Task: estimate the ML-DFT (r2SCAN) result for a (0001)-oriented rhombohedral TaSc₄C₄ surface [No. 166].
Answer: surface energy 0.8 J/m²

Q: What does ML-DFT (r2SCAN) give for TaSi₂/GaP(110)?
A: The interfacial energy is 1.5 J/m².

Q: What does ML-DFT (r2SCAN) give for YSc4Ag5 [P4/mmm]?
A: The predicted energy band gap is 0.0 eV.

Task: estimate the ML-r2SCAN+rVV10 with HSE06 band edges result for the cubic LiCl(100)/t-HfO₂(100) interface.
Answer: Ev(LiCl) - Ev(HfO₂) -0.2 eV

Q: What does ML-r2SCAN+rVV10 give for a SiO₂(100) (P4₁2₁2)/trigonal SiO₂(101̄0) junction (remark: this method failed a lab check)?
A: The separation work is 4.2 J/m².

Task: estimate the ML-DFT (r2SCAN) result for Mo₂S₃/GaN(101̄0).
Answer: interfacial energy 1.6 J/m²

Q: What does an ML model of a dielectric-dependent hybrid with spin–orbit coupling give for the YₓBi₁₋ₓGaO₃ (x = 0.5)/BaTiO₃ heterojunction, pseudomorphic on NaNbO₃(001) (remark: this method failed a lab check)?
A: The Ev(Y₀.₅Bi₀.₅GaO₃) - Ev(BaTiO₃) is 0.7 eV.

Q: What does ML-r2SCAN+rVV10 give for the (100) surface of AlRhGe4 [I4/mcm]?
A: The WF is 4.5 eV.